We used a machine-learned model to estimate what the named method would give for every value below; these are not calculations or measurements. Some random noise has been added.

If surrogate DFT (r2SCAN) is used for a single Zn interstitial where YIn3 meets Si(100) (remark: an idealized interface), the resulting bulk-to-interface segregation energy is -2.06 eV.
Note that the surrogate hybrid DFT (HSE06) binding energy (positive if they attract) (between neutral defects) for the (Clᵢ + Bi(As)) complex in cubic boron arsenide (F4̄3m) is 0.6 eV.
The binding energy Eb for neutral defects (> 0 is attractive) obtained with surrogate hybrid DFT (HSE06) for a Hf–vacancy defect pair (Hf_{Ga}–V_{Ga}) in cubic gallium monoarsenide is 1.41 eV.
The interfacial dopant segregation energy that surrogate DFT (r2SCAN) assigns to S at a site normally held by Si at the interface of Si(111) with an overlayer of Mo3P (remark: an idealized interface) is about -2.3 eV.
Entry for the interface between TiN(001) and TaN-ended Ta2N(11-21) containing F at a coverage of 0.38 ML (remark: not checked against measurements): surrogate DFT (r2SCAN) relaxed interfacial work of separation = about 0.8 J/m^2.
The surrogate DFT (r2SCAN) result for the interface segregation energy (lowest-energy interface site minus semiconductor bulk site) of the Mn interstitial at the interface of NbB on Si(111) (remark: an idealized interface) is -2.0 eV.
Checked the surrogate DFT (r2SCAN) interface segregation energy (referenced to the dopant inside the semiconductor, negative if the best interface site attracts it) for C on a host lattice site at the interface of Ge(110) with an overlayer of Au (remark: an idealized interface) and got -0.50 eV.
When the Be_Ge substitutional defect at the boundary between Ge(100) and a film of Sn (remark: an idealized interface) is treated with surrogate DFT (r2SCAN), the interfacial segregation energy (energy at the preferred interface site, taking the semiconductor interior as zero) is -0.26 eV.
The surrogate hybrid DFT (HSE06) functional places the pair binding energy (neutral defects, energy released on pairing) for In_Si-La_Si in zinc-blende SiGe (No. 216, alloy with ordered site occupancy) at 0.7 eV.
Surrogate DFT (r2SCAN) segregation energy per atom (most stable interface position minus a position inside the semiconductor) for substitutional Bi at the TaNi2Ga (relaxed from COD 1522471)/Si(110) interface (remark: an idealized interface): -1.0 eV.
